Estimated by a model fitted to DFT

Crystal & System & Method & E_b ((C_O–Na_Hf)[+5] from C_O[+6] + Na_Hf[−1], energy cost of separating the pair) [eV] \\
\hline
ferroelectric orthorhombic hafnium oxide & (C_O–Na_Hf) defect complex & ML-HSE & 3.51 \\